# Approximate values from a learned model for real and hypothetical materials (not calculations)

ML-HSE predicts that amorphous Si51Sr29Ta20 oxide (remark: a learned potential made the glass) has an estimated gap with tail states of 5.2 eV. ML-r²SCAN predicts that amorphous Y54As42Ti4 oxide (remark: a learned potential made the glass) has an estimated gap with tail states of 3.7 eV. ML-HSE predicts that Al25.6Si13.8O50.4N10.3 glass (remark: a learned potential made the glass) has an estimated gap with tail states of 4.5 eV. ML-HSE gives Si-Ta-Ti-O glass (cation ratio Si:Ta:Ti = 50:26:24) (remark: a learned potential made the glass) an estimated gap with tail states of 4.7 eV. ML-r2SCAN+D3 gives amorphous As34Ge15Si18S33 (remark: a learned potential made the glass) an estimated gap without tail states of 1.7 eV. ML-HSE predicts that amorphous As26Sb16S58 (remark: a learned potential made the glass) has an estimated gap without tail states of 2.5 eV. ML-r2SCAN+D3 predicts that amorphous Ge35As27Te33Ga5 (remark: a learned potential made the glass) has an estimated gap without tail states of 1.1 eV. ML-r²SCAN gives (Y0.48Al0.26La0.26)2O3 glass (remark: a learned potential made the glass) an estimated gap with tail states of 4.1 eV. ML-HSE predicts that gallium-silicon-antimony-sulfur glass (16 at.% Ga, 14 at.% Si, 24 at.% Sb and 46 at.% S) (remark: a learned potential made the glass) has an estimated gap without tail states of 2.0 eV. ML-HSE predicts that arsenic-antimony-tellurium-selenium glass (50 at.% As, 5 at.% Sb, 20 at.% Te and 25 at.% Se) (remark: a learned potential made the glass) has an estimated gap without tail states of 1.7 eV. ML-r²SCAN predicts that amorphous Mg58Si42 oxynitride with 12% N (remark: a learned potential made the glass) has an estimated gap with tail states of 3.5 eV. ML-r²SCAN gives amorphous Al58Si42 oxynitride with 33% N (remark: a learned potential made the glass) an estimated gap with tail states of 3.4 eV.